Within ML-DFT-r2SCAN, Mg2ThSi8O20 [I422] (at 300 K) is found to have a median relaxation time τ of the heat carriers of 0.85 ps.
LiGa3P2Te2 [P-4m2] (at 300 K) was studied in ML-DFT-r2SCAN, where its median relaxation time τ of the heat carriers equals 33.8 ps.